Estimated by a model fitted to DFT

SiO2(101) (α-cristobalite type) with a Ga(010) overlayer by ML-r2SCAN+rVV10 (remark: this method failed a lab check: a work of adhesion's change between two substrates) => ideal work of separation 0.24 J m-2
hexagonal BaAg5(11-21) covered by hexagonal ScB2(11-20) by ML-r2SCAN+rVV10 => ideal work of separation 2.24 J m-2
rhombohedral MgCN2(01-12) covered by cubic In2O3(100) by ML-r2SCAN+rVV10 => ideal work of separation 0.92 J m-2
cubic CsCl(110) covered by rhombohedral CuAlO2(01-12) by ML-r2SCAN+rVV10 => ideal work of separation 0.62 J m-2
tetragonal CoSn2(101) covered by cubic Pt(110) by ML-r2SCAN+rVV10 => ideal work of separation 3.47 J m-2
I41md TaAs(101) on Fm-3m Cs2PtCl6(111) by ML-r2SCAN+rVV10 (remark: this method failed a lab check: work of separation) => ideal work of separation 0.43 J m-2
orthorhombic RuAl2(111) covered by hexagonal LaZn5(11-21) by ML-r2SCAN+rVV10 (remark: this method failed a lab check: work of separation) => ideal work of separation 2.46 J m-2
rhombohedral KHoS2(10-14) covered by cubic Rh(111) by ML-r2SCAN+rVV10 (remark: this method failed a lab check: work of separation) => ideal work of separation 1.68 J m-2
monoclinic SrAl4O7(100) covered by trigonal SrGeTeO6(11-20) by ML-r2SCAN+rVV10 => ideal work of separation 1.59 J m-2
tetragonal MgGeP2(001) covered by tetragonal ZrO2(001) by ML-r2SCAN+rVV10 => ideal work of separation 1.22 J m-2
rock salt-structured HfN(001) with a Mg(0001) overlayer by ML-r2SCAN+rVV10 (remark: this method has passed no lab check, and failed one on pairs that react) => ideal work of separation 1.41 J m-2
P63/mmc NbSe2(0001) on Cmcm InVO4(010) by ML-r2SCAN+rVV10 (remark: this method failed a lab check: work of separation) => ideal work of separation 0.32 J m-2